Crystal & Symmetry & Functional & Result \\
\hline
ZnReO3 & R32 & ML-HSE06 & electronic contribution to the dielectric constant 6.2 \\
SiPtO4 & #157 & ML-HSE06, on the structure from r²SCAN & HSE06 electronic dielectric constant 4.4 \\
PbCo3(P2O7)2 & #14 & ML-r²SCAN+U and HSE06 & electronic contribution to the dielectric constant 3.2 \\
Dy2ScNbO7 (dysprosium scandium niobium oxide) & #74 & ML-HSE06 & electronic contribution to the dielectric constant 4.3 \\
SmBi5O9 (samarium bismuth oxide) & #226 & ML-r2SCAN & electronic part of the relative permittivity at the r²SCAN level 5.5 \\
K3V2SiSbO8 & #14 & ML-r²SCANh & electronic contribution to the dielectric constant 3.1 \\
ZnMoN2 (zinc molybdenum nitride) & #186 & ML-HSE06 & electronic contribution to the dielectric constant 12 \\
BiAsS3 & #62 & ML-r²SCAN and PBEsol+U & electronic contribution to the dielectric constant 13 \\
LiCdAl3P4 (lithium cadmium aluminum phosphide) & #215 & ML-r2SCAN & electronic part of the relative permittivity at the r²SCAN level 7.7 \\
BaAmAgSO3 & #12 & ML-r²SCANh & electronic contribution to the dielectric constant 5.6 \\
Cs2U3RuO12 (cesium uranium ruthenium oxide) & #166 & ML-r2SCAN & electronic part of the relative permittivity at the r²SCAN level 5.3 \\
NaTlAg2Te2 (sodium thallium silver telluride) & #164 & ML-r²SCAN+U+rVV10 and PBEsol+U & electronic contribution to the dielectric constant 12 \\